Machine-learning estimates, not calculations

compound & space group & system & theory & remark & result \\
\hline
monoclinic HfO$_{2}$ & P2$_{1}$/c & indium-silicon pair (InHf–SiO) & ML-hybrid DFT (HSE06) & shallow levels aren't counted & (+/−) transition level above the valence band 3.21 eV \\
θ-Al$_{2}$O$_{3}$ & C2/m & antimony-silicon pair (SbAl–SiO) & estimated hybrid DFT (HSE06) & shallow levels aren't counted & (+/0) donor level above the valence band 3.61 eV \\